ML-r2SCAN gives the (010) CuHf₈Hg₂In₆Ir₃ surface (No. 65) a surface energy of 0.74 J/m².
ML-r2SCAN gives the (001) RuYb surface (No. 129) a surface energy of 0.67 J/m².
ML-r2SCAN predicts that the (112̄6) Ba₃Se₈V₂ surface (No. 166) has a surface energy of 0.32 J/m².
ML-r2SCAN gives the (01-12) surface of Ti15O14N7 (R3) a surface energy of 1.23 J/m².